Learned estimates of DFT results for real and hypothetical materials (not first-principles results):

We ran ML-DD-RSH-CAM on Cr substituting for Sc (Cr_Sc) in Sc2GeSe4 in C2/m (remark: further charges may be stable) and found that its trap level Et − Ev (+/0) is 0.0 eV.

When I substituting for O (I_O) in MoSrO4 in I4_1/a is calculated with ML-r²SCAN with HSE06 band edges (remark: further charges may be stable), the trap level Et − Ev (+/0) is 3.5 eV.

We ran ML-HSE06 on an O vacancy defect (Vac_O) in CaGeO3 in C2/c (remark: further charges may be stable) and found that its trap level Et − Ev (+/0) is 2.0 eV.

When a Ga-on-Ag antisite (Ga_Ag) in GaAgS2 in I-42d is calculated with ML-r²SCAN with HSE06 band edges (remark: further charges may be stable), the trap level Et − Ev (+/0) is 1.5 eV.

We ran ML-r²SCAN with HSE06 band edges on S substituting for As (S_As) in NaAs in P2_12_12_1 (remark: further charges may be stable) and found that its trap level Et − Ev (+/0) is 0.5 eV.

We ran ML-r²SCAN+rVV10 with HSE06 band edges on Nb substituting for Sn (Nb_Sn) in SnBaS3 in Pnma (remark: further charges may be stable) and found that its trap level Et − Ev (+/0) is 1.0 eV.

When Al substituting for Tm (Al_Tm) in TmNaGe in Pnma is calculated with ML-r²SCAN with HSE06 band edges (remark: further charges may be stable; 4f levels left out), the trap level Et − Ev (+/0) is 0.0 eV.

We ran ML-r²SCAN with HSE06 band edges on Tm substituting for Cd (Tm_Cd) in Rh2CdSe4 in Fd-3m (remark: further charges may be stable; 4f levels left out) and found that its trap level Et − Ev (+/0) is 1.3 eV.

When F on O's site in Lu3Ga5O12 in Ia-3d is calculated with ML-r²SCAN with HSE06 band edges (remark: further charges may be stable), the trap level Et − Ev (+/0) is 5.0 eV.

We ran ML-HSE06 on interstitial Zn in HgZnSe2 in Pna21 (remark: further charges may be stable) and found that its trap level Et − Ev (+/0) is 1.1 eV.

We ran ML-r²SCAN with HSE06 band edges on a Lu self-interstitial (Lu_i) in ScLuO3 in Ibca (remark: further charges may be stable) and found that its trap level Et − Ev (+/0) is 4.9 eV.

When a Ca self-interstitial (Ca_i) in Sn7CaP10 in P1 is calculated with ML-r²SCAN with HSE06 band edges (remark: further charges may be stable), the trap level Et − Ev (+/0) is 1.3 eV.